Machine-learning estimates, not calculations

1. wurtzite AlN in P63mc, Be on Al's site next to W on Al's site: ML-HSE06 pairing energy (Be_Al^- + W_Al^+ → (Be_Al-W_Al)^0, energy cost of separating the pair) 0.63 eV
2. rhombohedral AlLaO3 in R-3c, Zr substitutional on Al complexed with a B substitutional on Al: ML-predicted HSE06 (remark: shallow levels aren't counted) charge-state transition level (+/-) under the CBM 0.01 eV
3. alpha-quartz GeO2 in P3121, Ga substitutional on Ge complexed with a Be substitutional on Ge: ML-HSE06 pairing energy (neutral pair from neutral constituents, energy cost of separating the pair) 1.26 eV
4. zinc-blende TeZn, Zn vacancy complexed with a Ga substitutional on Zn: estimated HSE06 pairing energy (Ga_Zn^+ + V_Zn^2- → (Ga_Zn-V_Zn)^-, energy cost of separating the pair) 0.72 eV
5. La2O3 in P-3m1, As interstitial migration, hexagonal, +5 charge state: ML-r²SCAN migration barrier 1.89 eV
6. rock-salt MgO, Mn substitutional on Mg complexed with a Ga substitutional on O: surrogate HSE06 (remark: shallow levels aren't counted) charge-state transition level (3+/2+) referenced to the VBM 2.01 eV
7. hexagonal GaN, Na interstitial complexed with a C substitutional on Ga: ML-predicted HSE06 (remark: shallow levels aren't counted) charge-state transition level (2+/0) under the CBM 0.38 eV
8. CdTe in F-43m, Au migration by the interstitial mechanism, zinc-blende, charge +1: ML-r²SCAN migration barrier 0.48 eV
9. CSi in P63mc, As interstitial migration, 4H, +1 charge state: estimated r²SCAN migration barrier 2.42 eV
10. β-N4Si3, Na interstitial complexed with an In substitutional on Si: surrogate HSE06 pairing energy (In_Si^- + Na_i^- → (In_Si-Na_i)^2-, energy cost of separating the pair) 0.26 eV
11. monoclinic O2Zr, W substitutional on Zr complexed with a Ti substitutional on Zr: surrogate HSE06 pairing energy (Ti_Zr^- + W_Zr^- → (Ti_Zr-W_Zr)^2-, energy cost of separating the pair) -0.07 eV
12. c-BN, Co interstitial complexed with a C substitutional on N: ML-predicted HSE06 pairing energy (Fermi level at the valence band maximum, energy cost of separating the pair) 1.31 eV